Surrogate-model predictions

surrogate r2SCAN+rVV10 run on hexagonal YSi₂(11-20) covered by cubic CoAl(111) finished: work of separation W_sep = 4.12 J/m²
surrogate r2SCAN+rVV10 run on cubic YPd₃(110) covered by tetragonal Mn₂Au(001) finished: work of separation W_sep = 3.3 J/m²
surrogate r2SCAN+rVV10 run on Fm-3m ErSb(100) on P63/mmc Cr2AlC(10-10) finished: work of separation W_sep = 1.34 J/m²
surrogate r2SCAN+rVV10 run on orthorhombic BaPd(010) covered by rhombohedral Bi(01-15) finished: work of separation W_sep = 1.07 J/m²
surrogate r2SCAN+rVV10 run on tetragonal Cu₂CdSnS₄(001) covered by hexagonal close-packed Lu(10-10) (remark: this method failed a lab check: work of separation) finished: work of separation W_sep = 3.25 J/m²
surrogate r2SCAN+rVV10 run on CaF2-type NiSi₂(111) covered by hexagonal Zr(10-11) finished: work of separation W_sep = 3.76 J/m²
surrogate r2SCAN+rVV10 run on La(111) coating on YSi(111) (CrB type) (remark: this method has passed no lab check, and failed one on pairs that react) finished: work of separation W_sep = 1.96 J/m²
surrogate r2SCAN+rVV10 run on I4/mmm Cs2HgO2(001) on Fm-3m SrTe(100) finished: work of separation W_sep = 0.19 J/m²
surrogate r2SCAN+rVV10 run on Fe2P-type Pd₂Si(10-10) covered by tetragonal CuAu(110) finished: work of separation W_sep = 2.79 J/m²
surrogate r2SCAN+rVV10 run on hexagonal Sr(10-11) covered by β-Co(100) finished: work of separation W_sep = 2.09 J/m²
surrogate r2SCAN+rVV10 run on Immm Na2PtO2(010) on F-43m InSb(110) finished: work of separation W_sep = 0.54 J/m²
surrogate r2SCAN+rVV10 run on P4/nmm CaHBr(001) on Pnma NaMgF3(101) finished: work of separation W_sep = 0.29 J/m²
surrogate r2SCAN+rVV10 run on Be(0001) coating on BeO(11−20) (wurtzite type) (remark: this method failed a lab check: a work of adhesion's change between two substrates) finished: work of separation W_sep = 0.57 J/m²
surrogate r2SCAN+rVV10 run on orthorhombic Sr₂Nb₂O₇(010) covered by cubic Ge(100) finished: work of separation W_sep = 0.5 J/m²
surrogate r2SCAN+rVV10 run on Pm-3m NdCd(110) on P-4m2 Si3Ge(112) [diamond structure (110)] (remark: this method failed a lab check: work of separation) finished: work of separation W_sep = 2.48 J/m²
surrogate r2SCAN+rVV10 run on CuAu-type NbIr(100) covered by cubic LaSn₃(110) finished: work of separation W_sep = 3.36 J/m²
surrogate r2SCAN+rVV10 run on cubic YPt₃(111) covered by rhombohedral NiS(11-20) finished: work of separation W_sep = 2.13 J/m²
surrogate r2SCAN+rVV10 run on R-3c Ti2O3(0001) on Fd-3m NdMg2(111) finished: work of separation W_sep = 2.17 J/m²
surrogate r2SCAN+rVV10 run on rhombohedral Y₂C(10-14) covered by cubic Ir(111) finished: work of separation W_sep = 3.7 J/m²
surrogate r2SCAN+rVV10 run on Pna21 BeSiN2(010) on Cmc21 Ge2ON2(010) finished: work of separation W_sep = 3.95 J/m²
surrogate r2SCAN+rVV10 run on β-Co(111) covered by hexagonal NbB₂(0001) finished: work of separation W_sep = 5.2 J/m²
surrogate r2SCAN+rVV10 run on Fm-3m Li2Se(111) on R-3 YI3(0001) finished: work of separation W_sep = 0.23 J/m²
surrogate r2SCAN+rVV10 run on 3C-Ag(111) covered by hexagonal Mg(10-11) finished: work of separation W_sep = 1.92 J/m²
surrogate r2SCAN+rVV10 run on sillenite-type Bi₁₂SiO₂₀(100) covered by cubic CaO(100) finished: work of separation W_sep = 0.85 J/m²
surrogate r2SCAN+rVV10 run on anti-ThCr2Si2-type Gd₂BiO₂(001) covered by monoclinic TiO(20-1) finished: work of separation W_sep = 2.44 J/m²
surrogate r2SCAN+rVV10 run on tetragonal Nb₂₁S₈(100) covered by cubic ZrC(100) finished: work of separation W_sep = 2.92 J/m²
surrogate r2SCAN+rVV10 run on Pm-3m VRh3(110) on P2/c InTaO4(010) (remark: this method failed a lab check: work of separation) finished: work of separation W_sep = 2.55 J/m²
surrogate r2SCAN+rVV10 run on rhombohedral BaNiF₆(10-10) covered by face-centered cubic Pb(100) (remark: this method failed a lab check: work of separation) finished: work of separation W_sep = 1.52 J/m²
surrogate r2SCAN+rVV10 run on trigonal ZrTe₂(0001) covered by hexagonal Be(0001) finished: work of separation W_sep = 0.39 J/m²
surrogate r2SCAN+rVV10 run on cubic Cs₂TeCl₆(110) covered by cubic pyrochlore Ca₂Nb₂O₇(110) finished: work of separation W_sep = 0.47 J/m²
surrogate r2SCAN+rVV10 run on F-43m TiPtSn(100) on P4/nmm TmOI(001) finished: work of separation W_sep = 0.54 J/m²
surrogate r2SCAN+rVV10 run on tetragonal TlInSe₂(100) covered by hexagonal MnTe(0001) finished: work of separation W_sep = 0.36 J/m²